ML-r²SCAN predicts that orthorhombic Fe2ScSe4 (space group Cmcm, No. 63) has a shear modulus of 29.6 GPa.
ML-r²SCAN predicts that orthorhombic NiPt7S8 (space group Cmmm, No. 65) has a shear modulus of 34.4 GPa.